Formula	Symmetry	Case	Method	Diffusion barrier [eV]
AgCu7Zr4	Pmma	Cu vacancy (V_Cu) diffusion, path: the easiest	ML-r²SCAN on a learned potential's paths	0.68
InSc3Se4	P63/mmc	In migration by the vacancy mechanism, path: the easiest	ML-r²SCAN+rVV10 on a learned potential's paths	0.71
ThCr2Si2-type Co2NdP2	-	P diffusing interstitially, path: the easiest	ML-r²SCAN on a learned potential's paths	0.83
ordered Sr0.5Ca0.5Te	R-3m	Ca diffusing interstitially, ion charge: 2, path: the easiest	ML-HSE06 on a learned potential's paths	0.95
F4Ga2O	P-1	F vacancy (V_F) diffusion, ion charge: -1, path: the easiest	ML-r²SCAN on a learned potential's paths	0.58
Gd5Pd2Sb	I4/mcm	Gd vacancy (V_Gd) diffusion, path: the easiest	ML-r²SCAN on a learned potential's paths	0.84
BaRuO3 (barium ruthenium trioxide)	P1	O vacancy (V_O) diffusion, path: the easiest	ML-r²SCAN on a learned potential's paths	1.47
Bi2MgMoO7	I4_1/a	Mg diffusing interstitially, ion charge: 2, path: the easiest	ML-r²SCAN on a learned potential's paths	0.75
MoN4Ti2	P6_3/mmc	Mo vacancy (V_Mo) diffusion, ion charge: 1, path: the easiest	ML-r²SCAN on a learned potential's paths	3.90
ordered Ca0.875Sr0.125TiO3	I4mm	O vacancy (V_O) diffusion, ion charge: -2, path: the easiest	ML-r²SCAN on a learned potential's paths	0.61
O7Rb2Tl2V2	P-3m1	vanadium vacancy (Va_V) diffusion, ion charge: 2, path: the easiest	ML-HSE06 on a learned potential's paths	1.72
B4CrTb	Pbam	Cr vacancy (V_Cr) diffusion, ion charge: 3, path: the easiest	ML-r²SCAN on a learned potential's paths	3.43
Ca2N (calcium subnitride)	R-3m	Ca diffusing interstitially, path: the easiest	ML-r²SCAN+rVV10 on a learned potential's paths	0.56
Bi2O3	P-421c	O migration by the vacancy mechanism, charge: -2, path: the easiest	ML-r²SCAN on a learned potential's paths	0.59
LaAlO3 (lanthanum aluminum oxide)	Pnma	La vacancy (V_La) diffusion, ion charge: 3, path: the easiest	ML-r²SCAN on a learned potential's paths	4.38
N8Ti7Y	Fm-3m	N vacancy (V_N) diffusion, path: the easiest	ML-r²SCAN on a learned potential's paths	3.16
CoO9Sr3Ti2	P-3m1	Co vacancy (V_Co) diffusion, ion charge: 2, path: the easiest	ML-HSE06 on a learned potential's paths	2.83
Nb2Te3	C2/m	Te diffusing interstitially, path: the easiest	ML-r²SCAN+rVV10 on a learned potential's paths	0.23
O7TiTmY3	Pnma	Tm vacancy (V_Tm) diffusion, ion charge: 3, path: the easiest	ML-r²SCAN+U on a learned potential's paths	2.61
CuTa2	I4/mmm	Ta vacancy (V_Ta) diffusion, path: the easiest	ML-r²SCAN on a learned potential's paths	0.87
Ra2SiO4	Pnma	Ra migration by the vacancy mechanism, charge: 2, path: the easiest	ML-HSE06 on a learned potential's paths	1.52
S5Y2Zn2	C2/c	S vacancy (V_S) diffusion, ion charge: -2, path: the easiest	ML-r²SCAN+rVV10 on a learned potential's paths	1.23
AlN2Ti	R3m	N diffusing interstitially, path: the easiest	ML-r²SCAN on a learned potential's paths	1.40
PRuV	F-43m	P diffusing interstitially, ion charge: 2, path: the easiest	ML-r²SCAN on a learned potential's paths	1.27
LiAsO3 (lithium metaarsenate)	R3c	Li vacancy (V_Li) diffusion, ion charge: 1, path: the easiest	ML-r²SCAN on a learned potential's paths	1.26
O19Sc8Se2V2	Fd-3m	O vacancy (Va_O) diffusion, ion charge: -2, path: the easiest	ML-r²SCAN+U on a learned potential's paths	0.81
Cu2Se3Si	P2_1/c	Cu diffusing interstitially, ion charge: 1, path: the easiest	ML-HSE06 on a learned potential's paths	0.21
C6H4Cl2N2NiO	P2/c	C diffusing interstitially, ion charge: 2, path: the easiest	ML-r²SCAN+rVV10 on a learned potential's paths	0.78
CsInSb3As	Pnma	In migration by the vacancy mechanism, charge: 2, path: the easiest	ML-HSE06 on a learned potential's paths	1.17
BiC2F5N4Sr3	Cm	Sr vacancy (V_Sr) diffusion, ion charge: 2, path: the easiest	ML-r²SCAN on a learned potential's paths	1.06
Eu3TaO7	C2221	Eu migration by the vacancy mechanism, charge: 3, path: the easiest	ML-HSE06 on a learned potential's paths	2.12
Be3HgS4	R3m	Hg vacancy (V_Hg) diffusion, ion charge: 2, path: the easiest	ML-HSE06 on a learned potential's paths	0.78